Estimated by a model fitted to DFT

2H-AlN, In_Al-O_i pair by surrogate HSE06 (remark: shallow levels aren't counted) → +1/0 ionization level above the VBM 0.48 eV
α-quartz SiO2, nearest-neighbor pair of an extra, interstitial F atom and an As atom occupying an O site by ML-HSE06 (remark: shallow levels aren't counted) → energy of the +1/0 transition above the valence band top 2.78 eV
m-HfO2, Si_O-Y_Hf pair by ML-predicted HSE06 (remark: shallow levels aren't counted) → (+3/+1) level measured from the valence band maximum 2.9 eV
monoclinic ZrO2, Mg on Zr's site next to Mo on Zr's site by ML-estimated HSE06 (remark: shallow levels aren't counted) → E(+2/0) − E_VBM 0.97 eV
4H-SiC, complex of one F atom in an interstitial position and Al at a site normally held by Si at nearest-neighbour separation by ML-estimated HSE06 (remark: shallow levels aren't counted) → transition level above valence band (0/-2) 1.59 eV
corundum (Al2O3), nearest-neighbour configuration of Sn at a site normally held by Al and Ti substituting for Al by ML-predicted HSE06 (remark: shallow levels aren't counted) → +2/+1 charge-state transition energy above the VBM 3.58 eV